Properties predicted by machine learning:

According to ML-DFT (r2SCAN), the (001) surface of Zr4LaN5 [I4/m] has a surface formation energy of 1.21 J/m2.

At the ML-DFT (r2SCAN) level, a (100)-oriented AlPdPo surface [P2₁3] shows a work function of 4.40 eV.

At the ML-DFT (r2SCAN) level, amorphous Ag87Ta8Zr5 oxide (remark: a learned potential made the glass) shows a DC dielectric constant of 18.1.

At the ML-r²SCAN with HSE06 band edges level, Ti2Pd on ZnO(10-10) (remark: this method failed a lab check) shows a barrier height Φ_Bn of -0.28 eV.